According to ML-r2SCAN, intermetallic Ba2Zn4Al3Sn (P-4m2, no. 115) has a S-wave velocity VS of 2.37 km s⁻¹.

According to ML-HSE06, Ca3C3O8(OH)2 (P-1) has a predicted smallest direct gap of 6.73 eV.

At the ML-r2SCAN with HSE06 band edges level, a Pt-on-Zn antisite (Pt_Zn) in strontium zinc platinum oxide (Sr3ZnPtO6) (R-3c, no. 167) (at the chemical potential limit most favorable to the defect) (remark: further charges may be stable) shows a formation energy in the 0 charge state with the Fermi level at the valence band maximum of 0.67 eV.

At the ML-r2SCAN level, intermetallic LaMnAl4 (Pmma, no. 51) shows an average interband dielectric loss factor ε″ over the 800–2500 nm band of 35.3.